{"compound": "Be3Cr9S16", "space_group": "Cmc21", "method": "ML-DFT-r2SCAN", "energy change from FM to the most stable non-FM ordering [meV per magnetic atom]": -3}
{"compound": "ScMo2O6", "space_group": "P21", "method": "ML-r2SCAN+rVV10", "energy change from FM to the most stable non-FM ordering [meV per magnetic atom]": -7}
{"compound": "SrCrSnGe2", "space_group": "R-3m", "method": "ML-r2SCAN+rVV10", "energy change from FM to the most stable non-FM ordering [meV per magnetic atom]": 6}
{"compound": "La9Mn10O20", "space_group": "P1", "method": "ML-r2SCAN+U", "energy change from FM to the most stable non-FM ordering [meV per magnetic atom]": -87}
{"compound": "LaFe₂Ir₂", "space_group": "I4/mmm", "method": "ML-DFT-r2SCAN", "energy change from FM to the most stable non-FM ordering [meV per magnetic atom]": -24}
{"compound": "EuCuO4", "space_group": "C2/c", "method": "ML-r2SCAN+U", "energy change from FM to the most stable non-FM ordering [meV per magnetic atom]": -2}
{"compound": "EuWN₂", "space_group": "R3̄m", "method": "ML-DFT-r2SCAN", "energy change from FM to the most stable non-FM ordering [meV per magnetic atom]": -2}
{"compound": "RaSr₃Co₂Mo₂O₁₂", "space_group": "C2/m", "method": "ML-r2SCAN+U", "energy change from FM to the most stable non-FM ordering [meV per magnetic atom]": -13}